Machine-learning estimates, not calculations

crystal, theory, remark, ideal work of separation (W_sep) [J m⁻²]
film of CoSn2(110) on CdTe(111)A, estimated r²SCAN+rVV10, this method failed a lab check: work of separation, 1.1
film of MoC(11-20) on TaNi2(112), estimated r²SCAN+rVV10, -, 4.5
film of LaGa2(10-11) on NiB(110), estimated r²SCAN+rVV10, -, 2.9
film of VIr3(100) on Cu3NbS4(100), estimated r²SCAN+rVV10, this method failed a lab check: work of separation, 2.45
C2/m Ni3Sn4(100) on P-3m1 PtS2(0001), estimated r²SCAN+rVV10, this method failed a lab check: work of separation, 1.53
film of LaRu2(111) on monoclinic MoO2(100), estimated r²SCAN+rVV10, -, 2.1
film of LaMg3(111) on Li(110), estimated r²SCAN+rVV10, -, 1.21
Pnma TiSi(110) on P2/c ScTaO4(110), estimated r²SCAN+rVV10, this method failed a lab check: work of separation, 1.52